Task: estimate the ML-DFT-r2SCAN result for Ca$_{2}$Ru$_{2}$GeAs$_{2}$ [C2/m, No. 12].
Answer: permittivity at 633 nm (ε1) 3.4

Q: What does ML-DFT-r2SCAN give for La$_{5}$PdAu$_{2}$ [Pbam, No. 55]?
A: The permittivity at 633 nm (ε1) is -10.0.

Q: What does ML-DFT-r2SCAN give for Cs$_{2}$LiCu$_{5}$Se$_{6}$ [Pmn2$_{1}$, No. 31]?
A: The permittivity at 633 nm (ε1) is 1.3.

Task: estimate the ML-DFT-r2SCAN result for CsTi$_{12}$Al$_{6}$In$_{3}$Pd$_{3}$ [P4/mbm, No. 127].
Answer: permittivity at 633 nm (ε1) -0.1

Q: What does ML-DFT-r2SCAN give for Ho$_{4}$Re$_{2}$IrW$_{6}$C$_{10}$ [Pc, No. 7]?
A: The permittivity at 633 nm (ε1) is 7.6.

Q: What does ML-DFT-r2SCAN give for U$_{2}$Co$_{3}$In [P6$_{3}$/mmc, No. 194]?
A: The permittivity at 633 nm (ε1) is -0.6.

Task: estimate the ML-DFT-r2SCAN result for Ca$_{3}$Rh$_{2}$Au$_{2}$Ge$_{4}$ [Immm, No. 71].
Answer: permittivity at 633 nm (ε1) -2.3

Task: estimate the ML-DFT-r2SCAN result for Ti2Co2Pd [P4/mbm].
Answer: permittivity at 633 nm (ε1) 7.3

Task: estimate the ML-DFT-r2SCAN result for FeCoP$_{2}$ [Pmn2$_{1}$, No. 31].
Answer: permittivity at 633 nm (ε1) 12.0

Task: estimate the ML-DFT-r2SCAN result for Ag$_{2}$SbO$_{4}$ [C2/m, No. 12].
Answer: permittivity at 633 nm (ε1) 3.7

Q: What does ML-DFT-r2SCAN give for LaTbPt$_{4}$ [F$\bar{4}$3m, No. 216]?
A: The permittivity at 633 nm (ε1) is 1.1.

Q: What does ML-DFT-r2SCAN give for NbOsSi [Pnma, No. 62]?
A: The permittivity at 633 nm (ε1) is 8.3.

Q: What does ML-DFT-r2SCAN give for Y$_{4}$Zn$_{2}$Ge$_{7}$Ir$_{6}$W [R3m, No. 160]?
A: The permittivity at 633 nm (ε1) is 1.6.

Task: estimate the ML-DFT-r2SCAN result for Ba$_{2}$Mg$_{3}$In$_{5}$ [R3m, No. 160].
Answer: permittivity at 633 nm (ε1) -3.2

Q: What does ML-DFT-r2SCAN give for TiCu$_{6}$Fe$_{5}$ [P2/m, No. 10]?
A: The permittivity at 633 nm (ε1) is -4.5.

Q: What does ML-r2SCAN+rVV10 give for Y$_{4}$AuPTe$_{2}$ [P2/m, No. 10]?
A: The permittivity at 633 nm (ε1) is 4.6.